All values below are estimates from a machine-learned model of what the named method would give, not calculations or measurements. Some random noise has been added.

At the ML-r2SCAN meta-GGA level, the minimum segregation energy (interface minus semiconductor interior, at the most favourable site) for an interface between a-Sc$_{0.9}$Al$_{0.1}$O$_{1.5}$ and Si (001) containing the indium-on-Si substitution (remark: an idealized interface; a learned potential made the glass) is 0.4 eV.
Within ML-r2SCAN+rVV10, the work of adhesion (energy per area to part the interface into relaxed surfaces, leaving the impurity where the energy is lower) for the Pd (111)/Al-terminated γ-LiAlO2-structured LiAlO$_2$ (101) interface with nitrogen at 13.2 atoms per nm² (remark: this method failed a lab check: a work of adhesion's change between two substrates) comes to 0.4 J/m².
In this work, the relaxed film-substrate work of separation for the Zn (0001)/Ti-terminated 211 MAX-structured Ti$_2$AlC (0001) stack with oxygen at an areal density of 7.1 nm^-2 between the layers (remark: this method has passed no lab check, and failed one on pairs that react) at the ML-r2SCAN+rVV10 level is about 1.17 J/m².
Based on ML-HSE06 hybrid DFT, the neutral-interstitial binding energy for the hafnium interstitial bound to a vacancy whose nearest neighbours include two B in diamond cubic silicon is estimated at about 5.06 eV.
For reference, the ML-r2SCAN+rVV10 relaxed separation work for Pt (111)/fluorite-structured CaF$_2$ (111) with 3.4 atoms/nm² of fluorine between film and substrate (remark: this method failed a lab check: a work of adhesion's change between two substrates) is 0.8 J/m².
In the case of the defect in diamond-cubic Ge (Fd-3m) made by adding the Co_i defect to the dopant-decorated vacancy N4V (remark: all defects neutral), the binding energy of the added interstitial from ML-HSE06 hybrid DFT is about 0.7 eV.
If you need the E_bind (neutral defects, > 0 is attractive) for the N-O pair (N_i–O_i) in cubic Y2O3 (#206), ML-HSE06 hybrid DFT gives 1.9 eV.
Method: ML-r2SCAN+rVV10; property: relaxed work of separation; structure: the Pd (111)/sinoite-structured Si$_2$N$_2$O (110) boundary decorated with 6.9 atoms of chromium per square nanometre (remark: this method failed its lab check); value: 2.96 J/m².
At the ML-HSE06 hybrid DFT level, the E_bind (> 0 is attractive) for neutral pair from neutral constituents for the vacancy-oxygen pair (VAs–OAs) in zincblende GaAs (F-43m) is 1.2 eV.
Density functional theory with ML-r2SCAN meta-GGA puts the interface segregation energy (referenced to the dopant inside the semiconductor, negative if the best interface site attracts it) for Sc$_5$Pb$_3$ on Ge (001) with one phosphorus atom in place of a host Ge atom at the interface (remark: an idealized interface) at -1.3 eV.
For the (B_i + B_i) complex in C-type Sc2O3, we find the ML-HSE06 hybrid DFT binding energy of the complex (isolated defects minus complex) for neutral defects to be 1.2 eV.
The segregation energy (negative when the best interface site is more stable than a site inside the semiconductor) for the Zn/Si (111) interface with an interstitial hydrogen atom (remark: an idealized interface), according to ML-r2SCAN meta-GGA, is -0.9 eV.
Our ML-HSE06 hybrid DFT estimate of the binding energy for neutral pair from neutral constituents (energy released on pairing) for a nearest-neighbor S_{O}–S_{i} pair in zircon-type ZrSiO4 is 0.7 eV.
Using ML-HSE06 hybrid DFT, we find that the association energy (neutral pair from neutral constituents, isolated defects minus complex) for an interstitial niobium atom next to a lithium-on-boron substitution in cubic AsB is 2.7 eV.
For the interface segregation energy of an extra ruthenium atom between lattice sites at the plane of contact between Ta$_3$Sn and Si (110) (remark: an idealized interface), ML-r2SCAN meta-GGA yields -3.3 eV.
Entry for one carbon atom in an interstitial position attached to the vacancy-dopant cluster SeV in Ge (remark: all defects neutral): ML-HSE06 hybrid DFT incremental interstitial binding energy = 3.5 eV.
ML-HSE06 hybrid DFT puts the E_bind (neutral pair from neutral constituents, positive if bound) for a v_O-Te_O pair in zircon (O4SiZr) at 1.1 eV.
[ML-HSE06 hybrid DFT] The interstitial-to-cluster binding energy for the complex formed when one zinc atom in an interstitial position joins a monovacancy with one Ga substituted in its first shell in elemental silicon-I (remark: all defects neutral) is 4.3 eV.
